Machine-learning estimates, not calculations

formula  space group  case  theory  remark  result
2H-MoS2  P63/mmc  Be_Mo-K_i pair  estimated HSE06  shallow levels aren't counted  transition level above valence band (0/-1) 0.19 eV
wurtzite BeO  P63mc  single H interstitial adjacent to one N atom in an interstitial position  estimated HSE06  shallow levels aren't counted  ε(-2/-4) above the valence band maximum 8.2 eV
hexagonal La2O3  P-3m1  N at an O site beside K at a La site  estimated HSE06  shallow levels aren't counted  ε(0/-2) − E_V 2.41 eV
rhombohedral LaAlO3  -  Li atom at an interstitial site beside an O vacancy  surrogate HSE06  shallow levels aren't counted  E(+3/+1) − E_VBM 3.28 eV
monoclinic ZrO2  -  Ge-on-Zr substitution as a nearest neighbour of a single In atom replacing Zr  ML-predicted HSE06  shallow levels aren't counted  transition level above valence band (0/-1) 0.86 eV
bixbyite In2O3  -  O interstitial beside Na in place of one In atom  ML-predicted HSE06  shallow levels aren't counted  transition level above valence band (+1/0) 0.58 eV
α-CaF2  -  complex of Zr replacing a Ca atom and interstitial Co  ML-estimated HSE06  shallow levels aren't counted  thermodynamic charge transition level (-1/-2) from the valence band 9.35 eV
quartz-type GeO2  -  P in place of one Ge atom next to a Ta atom occupying a Ge site  ML-HSE06  shallow levels aren't counted  +1/0 level relative to the VBM 4.43 eV
alpha-quartz SiO2  -  single Ca atom replacing Si in the first coordination shell of substitutional Fe on the Si site  estimated HSE06  shallow levels aren't counted  transition level above valence band (-2/-3) 4.91 eV
MgO  Fm-3m  nearest-neighbor pair of indium at a magnesium site and a hafnium atom occupying a magnesium site  surrogate HSE06  shallow levels aren't counted  ε(+3/+2) above the valence band maximum 4.82 eV
diamond cubic Si  Fd-3m  In_Si-Zn_Si complex  ML-estimated HSE06  shallow levels aren't counted  E(0/-1) − E_VBM 0.51 eV
4H-SiC  -  Sn on C's site next to interstitial O  ML-estimated HSE06  shallow levels aren't counted  thermodynamic 0/-2 level above the valence band 2.45 eV